These calculated values have been blurred a little, so none is exact.

Approximate PBE0 predicts the binding energy (positive if they attract) (Ti_Hf(0) + v_Si(-1) → Ti_Hf–v_Si(-1)) for a Ti-for-Hf substitution neighboring a Si-site vacancy in hafnium silicate (I41/amd, #141) (remark: Ti_Hf–v_Si can rearrange into a lower defect; v_Si can rearrange into a lower defect) to be 1.0 eV.
The approximate r2SCAN+rVV10 unrelaxed work of separation for monolayer GaSe on Al(110) is about 0.03 J/m².
We consider an Al-for-Ga substitution neighboring an In-for-Ga substitution in hexagonal gallium nitride, for which the approximate hybrid DFT (HSE06) binding energy (positive if they attract) (between neutral defects) is -0.46 eV.
Result for BiGaO3 (010) grown on 4H SiC (11-20), approximate r2SCAN+rVV10 with HSE06 band edges level, valence offset (film less substrate): -1.15 eV.
With exchange and correlation described by approximate DFT (r2SCAN), the migration barrier (within the (0 0 1) plane) for Ni diffusing interstitially in wurtzite aluminum nitride (net charge 0) is 0.27 eV.
Q: What is the approximate DFT (r2SCAN) shift of the band offsets (AlAs less GaAs) for antimony substituted for arsenic at the interface of AlAs grown on GaAs(001) (1.56×10¹⁴ cm⁻²)? A: 0.00 eV.
Approximate r2SCAN (Ansatz, unrelaxed, k points: 4) | the phosphorus impurity replacing the silicon atom at site 1 (surrounded by 4 Si) in atomic layer 4 of sample 3 of an amorphous Ni0.50(Si,Ge)0.50 contact to Si0.5Ge0.5 | shift of the electron barrier | about -0.6 eV
The table lists the approximate DFT (r2SCAN) solute-vacancy binding energy (positive if they attract) for vacancy-mediated Mo diffusion on the Ir sublattice in fcc iridium as about -0.1 eV.
Modelling C on Si's site next to a vacancy of O in alpha-quartz SiO2 (P3221) with approximate hybrid DFT (HSE06), one finds that the transition level below conduction band (-1/-2) is 0.18 eV.
